crystal  space group  method  absolute DOS spin polarization at EF [%]
Ta2Co3  I4/mmm  ML-DFT (r2SCAN)  12.5
tetragonal MoTi2AsTe2  P4/mmm, no. 123  ML-DFT (r2SCAN)  0.9
cubic Ba12MgNi6  Im-3, no. 204  ML-DFT (r2SCAN)  6.9
monoclinic PaNiMg4  P2/m, no. 10  ML-DFT (r2SCAN)  0.9